{"formula": "(0 1 0)-oriented orthorhombic Ti6Ge3BiSbAs surface", "sg": "Cmcm", "xc": "ML-r²SCAN", "E_vac − EF [eV]": 4.50}
{"formula": "Be0.8Al0.2O1.1 on top of 1L-WS2", "xc": "ML-r2SCAN with hybrid band edges", "remark": "a learned potential made the glass; this method failed a lab check", "CBO (Be0.8Al0.2O1.1 minus WS2) [eV]": 3.10}
{"formula": "orthorhombic HfPdGa", "sg": "Pnma", "case": "Ga–Pd antisite pair, charge: 0", "xc": "ML-r²SCAN", "ΔE for site exchange of a nearby atom pair [eV]": 0.89}
{"formula": "tetragonal CaZrNi2", "sg": "P4/mmm", "xc": "ML-r²SCAN", "heat of formation [eV atom⁻¹]": -0.20}
{"formula": "Zr2B", "sg": "I4/mcm", "case": "B and Zr on each other's sites, charge: 0", "xc": "ML-r²SCAN", "ΔE for site exchange of a nearby atom pair [eV]": 5.47}
{"formula": "I4/mmm Sr2TiO4 (110)/P4_2/nmc HfO2 (001) interface", "xc": "ML-r2SCAN+rVV10 with HSE06 band edges", "hole barrier from Sr2TiO4 into HfO2 [eV]": 0.83}
{"formula": "InAlSb (50% In)/InAlSb (12.5% In) heterojunction, coherently strained to (001)-oriented GaSb", "xc": "ML-HSE06 + SOC", "remark": "this method failed a lab check", "hole barrier from In0.5Al0.5Sb into In0.125Al0.875Sb [eV]": 0.25}
{"formula": "glassy Ta2O5–ZnO–SiO2 (37 mol% Ta2O5, 47.9 mol% ZnO, 15.1 mol% SiO2)", "xc": "ML-r2SCAN+rVV10", "remark": "a learned potential made the glass", "mass per unit volume [g cm⁻³]": 6.70}
{"formula": "trigonal Sc3TeCl7", "sg": "P3m1", "xc": "ML-r2SCAN+rVV10", "heat of formation [eV atom⁻¹]": -2.33}
{"formula": "(0 0 1)-oriented orthorhombic Ca2MoO4 surface", "sg": "Pbca", "xc": "ML-r2SCAN+U", "valence band maximum below the vacuum level [eV]": 2.75}
{"formula": "Y2RuCd", "sg": "P4/mmm", "xc": "ML-r2SCAN+rVV10", "heat of formation [eV atom⁻¹]": -0.39}
{"formula": "P6_3mc CdS (10-10)/Cmcm Ta3N5 (110) interface", "xc": "ML-r2SCAN+rVV10 with HSE06 band edges", "hole barrier from CdS into Ta3N5 [eV]": -0.07}